Estimates from a network trained on simulations for known or invented materials (not simulated directly):

ML-r2SCAN+rVV10 run on AgMg (110)–TiO2 (110) (rutile structure) interface (remark: this method failed a lab check) finished: work of separation W_sep = 1.73 J m-2
ML-HSE06+SOC run on Ge/In0.5Al0.5P interface grown on InP(001) (remark: this method failed a lab check) finished: conduction band discontinuity ΔEc (positive if higher in the second layer) = 0.41 eV